the P6$_3$/mmc MnTe(10$\bar{1}$0)/Immm RbO(011) heterojunction was studied in ML-r²SCAN+rVV10 with HSE06 band edges, where its valence offset (film less substrate) equals -0.2 eV.
Within ML-r²SCAN+rVV10 with HSE06 band edges, the Fm$\bar{3}$m CeO$_2$(110)/F$\bar{4}$3m InP(111)A heterojunction, coincidence cell 2 is found to have a valence offset (film less substrate) of -2.4 eV.
Within ML-r²SCAN+rVV10 with HSE06 band edges, the I$\bar{4}$2d CuAlS$_2$(110)/P4$_2$/mnm MgF$_2$(110) heterojunction is found to have a valence offset (film less substrate) of 5.7 eV.
Within ML-r²SCAN+rVV10 with HSE06 band edges, P-421m BaTe3(100) on F-43m GaN(100) is found to have a valence offset (film less substrate) of 2.0 eV.
Within ML-r²SCAN+rVV10 with HSE06 band edges, BaPtO₃ (100) [Pm-3m] covered by cubic LaN (100) is found to have a valence offset (film less substrate) of 0.7 eV.
the Fm$\bar{3}$m KBr(100)/F$\bar{4}$3m GaP(110) heterojunction was studied in ML-r²SCAN+rVV10 with HSE06 band edges, where its valence offset (film less substrate) equals -1.8 eV.
Within ML-r²SCAN+rVV10 with HSE06 band edges, the I4/mmm La$_2$O$_2$Te(103)/Imma Zn$_2$SnO$_4$(101) [spinel (111)] heterojunction is found to have a valence offset (film less substrate) of 2.4 eV.
Within ML-r²SCAN+rVV10 with HSE06 band edges, the P$\bar{3}$m1 BaMg$_2$Bi$_2$(10$\bar{1}$1)/Pnma PbBr$_2$(101) heterojunction is found to have a valence offset (film less substrate) of 3.3 eV.
the I$\bar{4}$ Cu$_2$ZnSnSe$_4$(100)/Cmcm CsCuO(010) heterojunction was studied in ML-r²SCAN+rVV10 with HSE06 band edges, where its valence offset (film less substrate) equals -0.1 eV.
Within ML-r²SCAN+rVV10 with HSE06 band edges, the C2/m Lu$_2$Si$_2$O$_7$(010)/R$\bar{3}$m Sb$_2$Te$_3$(0001) heterojunction is found to have a valence offset (film less substrate) of -2.0 eV.
Within ML-r²SCAN+rVV10 with HSE06 band edges, the Fm$\bar{3}$m SrF$_2$(111)/P3$_1$21 Se(10$\bar{1}$0) heterojunction is found to have a valence offset (film less substrate) of -4.0 eV.
the Immm Sr$_2$PdO$_3$(001)/P$\bar{3}$m1 CaMg$_2$As$_2$(10$\bar{1}$1) heterojunction was studied in ML-r²SCAN+rVV10 with HSE06 band edges, where its valence offset (film less substrate) equals -1.5 eV.